ML-r2SCAN+rVV10 with HSE06 band edges predicts that Rh(100) on GeSe(100), lattice match 2 (remark: this method failed a lab check) has an electron barrier of 0.42 eV.
ML-r2SCAN+rVV10 with HSE06 band edges gives Al(111) on cubic C(110), lattice match 2 (remark: this method failed a lab check) an electron barrier of 4.32 eV.
ML-r2SCAN+rVV10 with HSE06 band edges predicts that P213 CoSi(100) on F-43m CuBr(110) (remark: this method failed a lab check) has an electron barrier of 1.27 eV.
ML-r2SCAN+rVV10 with HSE06 band edges predicts that Au(110) on GdAlO3(110) (remark: this method failed a lab check; 4f levels left out) has an electron barrier of 3.69 eV.
ML-r2SCAN+rVV10 with HSE06 band edges predicts that Pm-3m HfIr3(100) on I-42d ZnCN2(110) (remark: this method failed a lab check) has an electron barrier of 2.58 eV.
ML-r2SCAN+rVV10 with HSE06 band edges gives Ta2Si(101) on RbIO3(11-20) (remark: this method failed a lab check) an electron barrier of 1.46 eV.
ML-r2SCAN+rVV10 with HSE06 band edges predicts that Pm-3m HoMg(110) on Pnna SnWO4(010) (remark: this method failed a lab check; 4f levels left out) has an electron barrier of 0.00 eV.
ML-r2SCAN+rVV10 with HSE06 band edges predicts that Ru2Si(001) on AgInS2(101), lattice match 2 (remark: this method failed a lab check) has an electron barrier of 0.20 eV.
ML-r2SCAN+rVV10 with HSE06 band edges gives MoP(0001) on SrWO4(001) (remark: this method failed a lab check) an electron barrier of 1.29 eV.
ML-r2SCAN+rVV10 with HSE06 band edges predicts that P-3m1 Zr5Te6(11-20) on Fm-3m BaF2(110) (remark: this method failed a lab check) has an electron barrier of 2.01 eV.
ML-r2SCAN+rVV10 with HSE06 band edges gives Ti(0001) on Bi2Te3(0001) (remark: this method failed a lab check) an electron barrier of -0.65 eV.
ML-r2SCAN+rVV10 with HSE06 band edges predicts that P63/mmc Nb2AlC(0001) on R3c BiAlO3(11-20) (remark: this method failed a lab check) has an electron barrier of 0.89 eV.
ML-r2SCAN+rVV10 with HSE06 band edges gives MoN(11-20) on Si2N2O(100) (remark: this method failed a lab check) an electron barrier of 3.80 eV.
ML-r2SCAN+rVV10 with HSE06 band edges gives Au(111) on SrAgP(0001) (remark: this method failed a lab check) an electron barrier of 1.06 eV.
ML-r2SCAN+rVV10 with HSE06 band edges predicts that MgAu(100) on cubic GeTe(100) (remark: this method failed a lab check) has an electron barrier of 0.28 eV.
ML-r2SCAN+rVV10 with HSE06 band edges gives hexagonal C(0001) on La2SiO5(010) (remark: this method failed a lab check) an electron barrier of 3.96 eV.
ML-r2SCAN+rVV10 with HSE06 band edges predicts that P63/mmc PtSb(10-10) on P4/nmm SrTiN2(001) (remark: this method failed a lab check) has an electron barrier of 0.95 eV.
ML-r2SCAN+rVV10 with HSE06 band edges gives Au(111) on Ca2AsI(10-14) (remark: this method failed a lab check) an electron barrier of 1.17 eV.
ML-r2SCAN+rVV10 with HSE06 band edges gives Fd-3m YPt2(111) on C2/m Y2Si2O7(110) (remark: this method failed a lab check) an electron barrier of 1.97 eV.
ML-r2SCAN+rVV10 with HSE06 band edges predicts that tetragonal MoO2(100) on Bi2S3(100) (remark: this method failed a lab check) has an electron barrier of 0.67 eV.
ML-r2SCAN+rVV10 with HSE06 band edges gives Cu15Si4(100) on BaO2(001) (remark: this method failed a lab check) an electron barrier of 2.36 eV.
ML-r2SCAN+rVV10 with HSE06 band edges gives HoRh(110) on Cu3TaSe4(110) (remark: this method failed a lab check; 4f levels left out) an electron barrier of 0.73 eV.
ML-r2SCAN+rVV10 with HSE06 band edges gives CoPt(001) on AlGaAs2(100) [zincblende (110)] (remark: this method failed a lab check) an electron barrier of 0.87 eV.
ML-r2SCAN+rVV10 with HSE06 band edges predicts that Ni2Si(001) on LiC(101) (remark: this method failed a lab check) has an electron barrier of 0.95 eV.
ML-r2SCAN+rVV10 with HSE06 band edges gives cubic TaN(100) on trigonal La2O3(01-11) (remark: this method failed a lab check) an electron barrier of 1.13 eV.
ML-r2SCAN+rVV10 with HSE06 band edges predicts that IrO2(101) on HfSiO4(110) (remark: this method failed a lab check) has an electron barrier of 3.84 eV.
ML-r2SCAN+rVV10 with HSE06 band edges predicts that P213 RhSi(100) on P4/nmm BiOF(001) (remark: this method failed a lab check) has an electron barrier of 0.55 eV.
ML-r2SCAN+rVV10 with HSE06 band edges predicts that Nb5Ge3(211) on Lu2Si2O7(010), lattice match 2 (remark: this method failed a lab check) has an electron barrier of 2.36 eV.
ML-r2SCAN+rVV10 with HSE06 band edges predicts that Al(100) on BiInO3(110) (remark: this method failed a lab check) has an electron barrier of 1.33 eV.
ML-r2SCAN+rVV10 with HSE06 band edges gives LaMg2(100) on cubic C(100) (remark: this method failed a lab check) an electron barrier of 4.16 eV.
ML-r2SCAN+rVV10 with HSE06 band edges predicts that Pt(100) on InGaP2(100) [zincblende (110)] (remark: this method failed a lab check) has an electron barrier of 0.82 eV.
ML-r2SCAN+rVV10 with HSE06 band edges gives Pm-3m NdHg(110) on P21/m HfSe3(001) (remark: this method failed a lab check; 4f levels left out) an electron barrier of 0.03 eV.